Formula & Symmetry & System & Method & Remark & Result \\
\hline
Ba0.5Pb0.5Hf0.75Sn0.25O3/SrSnO3 on Ba0.5Pb0.5Hf0.75Sn0.25O3(001) & - & - & an ML model of a dielectric-dependent hybrid + spin-orbit coupling & this method failed a lab check & conduction-band offset (SrSnO$_{3}$ minus Ba$_{0.5}$Pb$_{0.5}$Hf$_{0.75}$Sn$_{0.25}$O$_{3}$) -1.47 eV \\
monoclinic Ta$_{2}$O$_{5}$(110) covered by rhombohedral ScAlCO(01-12) & - & - & ML-r2SCAN+rVV10 with HSE06 band edges & - & valence-band offset (ScAlCO minus Ta$_{2}$O$_{5}$) 3.82 eV \\
Pu$_{6}$Ga$_{4}$S$_{3}$N$_{8}$ & P6$_{3}$/mmc, no. 194 & - & ML-r²SCAN & - & formation energy from the elements -1.34 eV per atom \\
Rb$_{2}$Pd$_{3}$Se$_{4}$ & Fddd, no. 70 & point defect $\mathrm{Sb_{Se}}$, under the most favorable growth conditions for the defect & ML-r2SCAN+rVV10 with HSE06 band edges & further charges may be stable & defect formation energy at mid-gap 1.08 eV \\
Mg2TeSe & P-3 & at 300 K & ML-r²SCAN & - & isotopically pure lattice thermal conductivity 3.5 W/m-K \\
HfSn/β-Ga$_{2}$O$_{3}$(100) Schottky junction & - & - & ML-r2SCAN with HSE06 band edges & this method failed a lab check & E$_{c}$ − E$_{F}$ at the interface 0.10 eV \\
Rb2HfAsO5 & Cc & - & ML-r2SCAN+rVV10 & - & formation energy from the elements -2.41 eV per atom \\
CsLiBaP$_{2}$O$_{7}$ & P2$_{1}$/c, no. 14 & - & ML-HSE06 & - & ε$_{inf}$ 2.50 \\